{"compound": "Ra2LaSb3Te8", "space_group": "C2/m", "method": "ML-r2SCAN+rVV10", "remark": "without LO-TO splitting", "top optical phonon [cm⁻¹]": 163}
{"compound": "OsOF₄", "space_group": "P2₁2₁2₁, #19", "method": "ML-r2SCAN+rVV10", "energy of formation [eV per atom]": -1.74}
{"compound": "RbCr₃Ir₂S₈", "space_group": "Cmcm, #63", "system": "(100) surface", "method": "ML-r2SCAN", "ionization potential [eV]": 3.91}
{"compound": "Ge₀.₉₀₆₂₅Si₀.₀₉₃₇₅–Ga₀.₇₅Al₀.₂₅As heterointerface, coherently strained to (110)-oriented Al₀.₉₃₇₅Ga₀.₀₆₂₅P", "method": "ML-HSE06 + SOC", "remark": "this method failed a lab check", "hole barrier from the first layer into the second [eV]": 0.73}
{"compound": "Ti3SiC2 on Si(001), with segregated As", "method": "ML-r2SCAN", "interface energy [J/m²]": 0.65}
{"compound": "Sn₃GeO₈", "space_group": "Immm, #71", "system": "N incorporated on the O sublattice, at the allowed chemical potentials that minimize its formation energy", "method": "ML-r2SCAN with HSE06 band edges", "remark": "further charges may be stable", "formation energy with Fermi level in mid gap [eV]": 2.65}
{"compound": "β-Al₀.₅In₀.₂₅Ga₁.₂₅O₃–β-Ga₀.₇₅Al₁.₂₅O₃ heterointerface, coherently strained to (001)-oriented β-Ga₂O₃", "method": "an ML model of a dielectric-dependent hybrid + SOC", "remark": "this method failed a lab check", "electron barrier from the first layer into the second [eV]": 0.90}
{"compound": "amorphous Hf₀.₂₃Ge₀.₃₈Se₀.₃₉", "method": "ML-r2SCAN", "remark": "a learned potential made the glass", "static dielectric constant": 20.9}